Surrogate-model predictions

* 4H-SiC, Br substituting for C immediately neighbouring an interstitial N atom: ML-estimated HSE06 (remark: shallow levels aren't counted) (0/-1) level measured from the valence band maximum 3.08 eV
* monoclinic HfO2, As at an O site next to Lu replacing a Hf atom: ML-HSE06 binding energy (positive if they attract) (Fermi level at the host's own trapped hole's level) 1.36 eV